ML estimates for possibly hypothetical materials (not calculations).

We ran ML-r²SCAN on amorphous Co80P20 (remark: a learned potential made the glass) and found that its material density is 8.15 g/cm3.
When Ag17Zn2ScF31 (No. 111) is calculated with ML-r²SCAN, the ΔHf is -1.63 eV/atom.
When Zn8Mg3Ca (No. 160) is calculated with ML-r²SCAN, the ΔHf is -0.17 eV/atom.
We ran ML-r2SCAN with HSE06's shift on a-Ge34S22Se36Te8 (remark: a learned potential made the glass; this method failed a lab check) and found that its estimated Eg (Tauc) is 1.41 eV.
We ran ML-r²SCAN on SrHg3Zr4O12 (R-3) and found that its clamped-ion permittivity ε∞ computed with the r2SCAN functional is 5.32.
We ran ML-r2SCAN with HSE06's shift on a-Sb24Ge13Te63 (remark: a learned potential made the glass; this method failed a lab check) and found that its estimated Eg (Tauc) is 0.59 eV.
When GaMg2Au2Sn2 (R-3m) is calculated with ML-HSE, the estimated band gap is 0.00 eV.
We ran ML-r2SCAN+rVV10 on a-As46Sn5Pb49 (remark: a learned potential made the glass) and found that its formation energy per atom is -0.03 eV/atom.
When a-Al37S63 is calculated with ML-r²SCAN (remark: a learned potential made the glass), the static k value is 8.8.
We ran ML-r2SCAN, quasi-harmonic to first order on Ti5HfN4 (No. 12) and found that its average linear CTE at 300 K (r2SCAN) is 6.3 ppm/°C.
We ran ML-r2SCAN+rVV10 with HSE06 band edges on F on S's site in Cu2HgSiTe3S (Cm) (in the growth that favours it most) (remark: further charges may be stable) and found that its formation energy with the Fermi level at midgap is 1.43 eV.
We ran ML-r²SCAN on MoNaKO2F4 (No. 129) (remark: without LO-TO splitting) and found that its top zone-centre optical mode is 969 1/cm.
We ran ML-r²SCAN on an amorphous SiO2/HfO2 gate stack with 75% P–25% Sr oxide dipole layer (remark: a learned potential made the glass; this method failed a lab check; the HfO2 is largely crystalline) and found that its ΔVT is -0.615 V.
When TaCa on amorphous Al2O3 is calculated with ML-r²SCAN (remark: a learned potential made the glass), the unrelaxed W_sep is 2.59 J/m2.
We ran ML-DD-RSH-CAM with spin-orbit coupling on Al7PSe20 (No. 8) and found that its estimated band gap is 2.25 eV.
We ran ML-r2SCAN+U on TlCu3O2 (R3) and found that its shear modulus G is 7.3 GPa.
When Al0.25Ga0.75As0.875Sb0.125/ZnSe on In0.625Al0.375As(110) is calculated with ML-HSE06 with spin–orbit coupling (remark: this method failed a lab check), the CBO (second layer relative to the first layer) is 0.07 eV.
We ran ML-r²SCAN on amorphous Fe69Ti28Si3 (remark: a learned potential made the glass; the modulus is about 15% above a fully relaxed glass's) and found that its elastic modulus is 129 GPa.
When K3Lu6Cu7Ge2O18 (R3) is calculated with ML-r²SCAN, the CBM effective mass is 0.69 m0.
We ran ML-HSEsol on Cd16Hg8Ba8TeSe31 (No. 8) and found that its estimated band gap is 1.49 eV.
We ran ML-r2SCAN+rVV10 with HSE06 band edges on R-3m LiPb(10-11) on R-3 ZnTiO3(10-14) (remark: this method failed a lab check) and found that its φBn is 0.64 eV.
When Al2Ca2SeS3Cl2 (No. 164) is calculated with ML-HSE, the estimated band gap is 2.89 eV.
When a native F interstitial in CsSb2F7 (No. 15) is calculated with ML-HSE (remark: further charges may be stable), the transition level ε(0/+) measured from the VBM is 1.59 eV.
When Hf diffusion via vacancies in HfAl2O5 (No. 63) (ion charge: 3, path: the easiest) is calculated with ML-r2SCAN on a learned potential's paths, the migration barrier is 2.51 eV.
We ran ML-r2SCAN and r2SCAN+rVV10 on In2CdTe2Se2 (No. 63) and found that its low-frequency dielectric constant is 11.1.
When a Mg3Ru/a-HfSiO4 stack is calculated with ML-r²SCAN (remark: a learned potential made the glass; this method failed a lab check), the effective work function of the metal on the dielectric is 3.68 eV.
We ran ML-r2SCAN+rVV10 on InAu2AsSe4 (No. 1) (absolute temperature 300 K) and found that its monoisotopic lattice thermal conductivity is 0.67 W/(m K).
We ran ML-r2SCAN+rVV10 on C2/m MgV2O6(001) on P213 RuSi(110) (remark: this method failed a lab check) and found that its ideal work of separation is 1.14 J/m2.
We ran ML-r2SCAN+rVV10 on Tl4P21I (No. 63) and found that its hole effective mass is 1.15 m0.
When the LaGa2/diamond(100) contact is calculated with ML-r2SCAN with HSE06 band edges (remark: this method failed a lab check), the φBn is 4.24 eV.
We ran ML-r²SCAN on the Nb3Ir/GaN(0001) contact and found that its interface energy E_int is 1.10 J/m2.
We ran ML-r²SCAN on RhSb on AlP(001) and found that its interface energy E_int is 0.87 J/m2.